Learned estimates of DFT results for possibly hypothetical materials:

[ML-r²SCAN+rVV10] SrY2Sb2Te [I4/mmm]: Young's modulus of elasticity = 81 GPa
[ML-r²SCAN+rVV10] titanium zinc mercury oxide Ti2Zn2Hg3O9 [Imm2, no. 44]: Young's modulus of elasticity = 100 GPa
[ML-r²SCAN+rVV10] RbRh5S8 [C2/m]: Young's modulus of elasticity = 92 GPa
[ML-r²SCAN+rVV10] thallium neodymium sulfide TlNd4S3 [I4/mmm, no. 139]: Young's modulus of elasticity = 114 GPa
[ML-r2SCAN] lanthanum aluminum indium sulfide La2Al14In4S27 [P2_1/c, no. 14]: Young's modulus of elasticity = 56 GPa
[ML-r2SCAN] Li2RuNbO6 [Pc]: Young's modulus of elasticity = 207 GPa
[ML-r²SCAN+U+rVV10] Cs5Mn3Br6Cl5 [C2]: Young's modulus of elasticity = 21.0 GPa
[ML-r²SCAN+U] β-RbMnCl3·2H2O: Young's modulus of elasticity = 21.7 GPa